Machine-learning estimates, not calculations

Calculations on Ti5Se4(110)/Re(10-10) with ML-predicted r2SCAN+rVV10 yield a separation work of 2.2 J/m².
Calculations on Im-3m V(100) on Pnma TlAgTe(001) with ML-predicted r2SCAN+rVV10 (remark: this method failed a lab check: work of separation) yield a separation work of 2 J/m².